ML-r2SCAN+rVV10 predicts that HgSe2Zn in Pna21 has an electron effective mass of 0.067 m_0.

ML-HSE06 with spin-orbit coupling where it matters, over all directions gives CsAsS3 in Immm an electron effective mass of 0.88 m_0.

ML-r2SCAN meta-GGA predicts that AgRb3Si4 in Pmmn has an electron effective mass of 0.57 m_0.

ML-r2SCAN+rVV10 gives C16H20O3 in P-1 an electron effective mass of 8.8 m_0.

ML-r2SCAN+rVV10 gives Cs3BiSe4 in P212121 an electron effective mass of 1.06 m_0.

ML-r2SCAN+rVV10 predicts that AlInSTe3Zn in P1 has an electron effective mass of 0.32 m_0.

ML-r2SCAN meta-GGA gives Ca3Mg2O12SrTe2 in R3m an electron effective mass of 0.46 m_0.

ML-r2SCAN meta-GGA predicts that HfO8Sb4Se4 in Im-3 has an electron effective mass of 0.51 m_0.

ML-r2SCAN+U predicts that CoO8W3Zn in C2 has an electron effective mass of 6.3 m_0.

ML-r2SCAN meta-GGA predicts that AgPO3 (silver metaphosphate) in Pa-3 has an electron effective mass of 0.50 m_0.

ML-r2SCAN meta-GGA predicts that Ba2HfOS3 in P21/c has an electron effective mass of 0.67 m_0.

ML-r2SCAN+U+rVV10 predicts that HfMnCl3F3 in C2/c has an electron effective mass of 6.7 m_0.

ML-r2SCAN+rVV10 gives BiCdIO2 in P21/m an electron effective mass of 0.56 m_0.

ML-r2SCAN meta-GGA predicts that EuGe2N2O2 in P1 has an electron effective mass of 0.46 m_0.

ML-r2SCAN+rVV10 gives Al4As5Ga in P3m1 an electron effective mass of 0.29 m_0.

ML-HSE06 with spin-orbit coupling where it matters, over all directions predicts that Hf3KMn6Sc5Se20 in C2/m has an electron effective mass of 0.76 m_0.

ML-r2SCAN+rVV10 predicts that BCl4Tl in P-421c has an electron effective mass of 1.13 m_0.

ML-r2SCAN meta-GGA gives Mg4N12OP6 in I-43m an electron effective mass of 0.64 m_0.

ML-r2SCAN meta-GGA predicts that BaCa2As4O13 in P21/c has an electron effective mass of 0.54 m_0.

ML-r2SCAN meta-GGA predicts that NaO6ReSi in P21 has an electron effective mass of 8.4 m_0.

ML-r2SCAN+rVV10 predicts that AcRbTe2 in R-3m has an electron effective mass of 0.50 m_0.

ML-r2SCAN meta-GGA gives H3NiRb in Pm-3m an electron effective mass of 0.63 m_0.

ML-r2SCAN meta-GGA gives As2CaIr2 in P3221 an electron effective mass of 0.72 m_0.

ML-r2SCAN+U gives CaF5Zr in C2/c an electron effective mass of 8.8 m_0.

ML-HSE06+SOC gives Pd3S6Sc2 in Im-3m an electron effective mass of 0.59 m_0.

ML-r2SCAN meta-GGA predicts that Cu2NiO8V2 in C2/m has an electron effective mass of 9.1 m_0.

ML-r2SCAN meta-GGA gives O6PmTaTi in P21 an electron effective mass of 3.7 m_0.

ML-r2SCAN meta-GGA gives Bi2MgO5 in Pbca an electron effective mass of 0.48 m_0.

ML-r2SCAN meta-GGA predicts that BBr3O9 in P21/c has an electron effective mass of 3.6 m_0.

ML-r2SCAN meta-GGA predicts that AsCs2NaO4 in P21/m has an electron effective mass of 0.43 m_0.

ML-r2SCAN meta-GGA predicts that O8Sn2Te3 in Cmcm has an electron effective mass of 1.14 m_0.

ML-r2SCAN+rVV10 gives Li20H34N2NiO10 in P-1 an electron effective mass of 2.8 m_0.